Surrogate-model predictions for materials that may not exist (not simulated directly)

an ML model of a dielectric-dependent hybrid+SOC gives the junction between NaTaO3 and LaInO3, (001) orientation, at the in-plane lattice constant of YbScS3 (remark: this method failed a lab check) a valence band discontinuity ΔEv (positive if higher in NaTaO3) of -0.5 eV.